- orthorhombic intermetallic Ba<sub>3</sub>Sn<sub>4</sub> (space group Fdd2): ML-r²SCAN vibrational free energy at 600 K -267 meV per atom
- cubic Cs<sub>7</sub>In<sub>3</sub>O<sub>5</sub>F<sub>6</sub> (space group P-43m): ML-r²SCAN cohesive energy per atom 3.77 eV/atom
- tetragonal magnesium titanium carbide (MgTi<sub>4</sub>C<sub>3</sub>) (space group I4/mmm): ML-r²SCAN ZPE 71.3 meV per atom
- Rh2CuTe (space group Fm-3m): ML-r²SCAN wavelength of the reflectance dip 499 nm
- Co4SiP3 (space group Pm): ML-r²SCAN universal anisotropy 0.237
- trigonal barium strontium telluride (Ba<sub>2</sub>SrTe<sub>3</sub>) (space group P-3m1), evaluated at temperature T = 300 K: ML-r2SCAN+rVV10 lattice heat diffusivity 5.9 mm²/s
- cubic protactinium antimonide (PaSb) (space group Fm-3m): ML-r²SCAN lightness in the CIE L*a*b* color space 67.4
- Ba3Ge6O9N4 (space group P3), at 300 K: ML-r²SCAN κ<sub>lat</sub> (c axis) 1.50 W/(m·K)
- orthorhombic intermetallic Ca<sub>2</sub>LaHfMn (space group I2<sub>1</sub>2<sub>1</sub>2<sub>1</sub>): ML-r²SCAN reflectivity (550 nm) 56.7 %
- cubic manganese gallate (MnGa<sub>2</sub>O<sub>4</sub>) (space group Fd-3m): ML-r2SCAN+U predicted V(∂E<sub>g</sub>^dir/∂V) -3.83 eV
- Ca2Pt4AgMg3 (space group Immm): ML-r²SCAN C12 68 GPa
- tetragonal calcium scandium nickel phosphide (Ca<sub>2</sub>ScNi<sub>7</sub>P<sub>3</sub>) (space group I-4m2): ML-r²SCAN interband ε<sub>2</sub> at 2 eV 15.9
- tetragonal intermetallic Sr<sub>5</sub>Pt<sub>4</sub>Zn<sub>4</sub> (space group I4/m): ML-r²SCAN bulk modulus −V(∂P/∂V) 55 GPa
- boron nitride (BN) (space group F-43m), Cu on the B site: ML-r2SCAN, against HSE06's band edges distance of the deepest charge transition level from the closer band edge 2.69 eV
- orthorhombic yttrium iridium selenide (Y<sub>7</sub>Ir<sub>2</sub>Se<sub>2</sub>) (space group Imm2): ML-r²SCAN Fermi-level density of states 0.536 per eV per atom
- monoclinic silver zinc gallium telluride (AgZnGaTe<sub>3</sub>) (space group Cm), Ni replacing Ga (Ni<sub>Ga</sub>), growth conditions most conducive to defect formation: ML-r2SCAN+rVV10 with HSE06 band edges (remark: further charges may be stable) defect formation energy ΔH<sub>D</sub>,q (q = +1, E<sub>F</sub> = E<sub>V</sub>) 1.43 eV
- tetragonal intermetallic Tb<sub>3</sub>CaAu<sub>4</sub> (space group P4/mmm): ML-r²SCAN DOS(E<sub>F</sub>) (with SOC) 0.547 per eV per atom
- orthorhombic magnesium titanium oxide (MgTi<sub>3</sub>O<sub>6</sub>) (space group Cmmm), (0 2 1) surface, from the bulk band edges: ML-HSE EA 2.74 eV
- tetragonal intermetallic Sc<sub>2</sub>NiPt<sub>9</sub> (space group P4/mmm): ML-r²SCAN ρλ along the most favorable axis 10.2 ×10⁻¹⁶ Ω m²
- tetragonal lanthanum rhodium iridium arsenide (LaRhIrAs<sub>2</sub>) (space group P4/nmm): ML-r²SCAN interband ε<sub>2</sub> at 1.5 eV 17.6
- orthorhombic intermetallic HfTaCo<sub>3</sub>Ga (space group Cmc2<sub>1</sub>): ML-r²SCAN imaginary part of the dielectric function at 633 nm 23.0
- orthorhombic Pd<sub>3</sub>Te<sub>2</sub>(010) grown on orthorhombic RuP<sub>2</sub>(101): ML-r2SCAN+rVV10 interface dipole Δ -0.24 eV
- I4/mmm TiAl3(112) on P-3m1 Nd2O3(0001): ML-r2SCAN+rVV10 with HSE06 band edges (remark: this method failed a lab check; 4f levels left out) hole Schottky barrier 3.90 eV
- orthorhombic zirconium platinum carbide (Zr<sub>3</sub>PtC) (space group Cmcm): ML-r²SCAN reflectivity (450 nm) 39.9 %